# ML estimates for possibly hypothetical materials

Formula & Symmetry & Theory & Estimated E_gap [eV] \\
\hline
SrPtIn & No. 189 & ML-DFT (r2SCAN) & 0.00 \\
CsV4O9 & No. 7 & ML-r2SCAN+U & 0.98 \\